{"formula": "CsLaTa2O7", "sg": "P4/mmm", "xc": "ML-DFT-r2SCAN", "electron band mass [m_e]": 0.5}
{"formula": "K2Ta2Sn5S10", "sg": "C2/m", "xc": "ML-DFT-r2SCAN", "electron band mass [m_e]": 1.1}